Estimates, from a fitted model

# ML-estimated volume per atom [Å³]; ML-estimated enthalpy of formation [eV/atom]
CdVS2O7 (P21/c) = 13.61 -1.67
BaCrNiP2O9 = 12.45 -2.54
RbTbF6 = 16.12 -3.25
MgCu1.9Zn0.1V2O8 = 11.95 -2.06
InGaH5C5I3 = 19.89 -0.05
Cu3H9C18I9Se3O16 = 17.85 -0.43
CuS3Br = 23.0 -0.20
TeC6O2F4 = 14.19 -0.76
ZnS0.98O0.02 = 19.63 -1.06
LiTl(WO4)2 = 12.25 -1.96
Ca3EuO6 = 13.89 -2.96
Ba2.86Sr0.14CoTaO7 = 14.96 -2.88
O11H4F3NS = 11.95 -0.56
In0.8Al0.2Te (I4/mcm, tetragonal) = 30.7 -0.41
Ag2SbSe2 = 23.8 -0.17
KTaTe2O9 = 14.77 -1.80